Surrogate-model predictions

| Formula | Functional | Remark | W_sep [J/m^2] |
|---|---|---|---|
| film of Nb₄AlC₃(0001) (P6₃/mmc) on NiSi₂(110) (Fm-3m) | ML-predicted r2SCAN+rVV10 | - | 4.1 |
| film of ZrRh₃(100) (Pm-3m) on AlGaAs₂(001) (P-4m2) [zincblende (100)] | ML-predicted r2SCAN+rVV10 | this method failed a lab check: work of separation | 3.25 |